compound & method & remark & valence band offset E$_{v}$(Zn$_{0.1875}$Cd$_{0.0625}$Mg$_{0.75}$Te) − E$_{v}$(AlP) [eV] \\
\hline
junction between Zn$_{0.1875}$Cd$_{0.0625}$Mg$_{0.75}$Te and AlP on CdTe(110) & ML-HSE06 + SOC & this method failed a lab check & -0.52 \\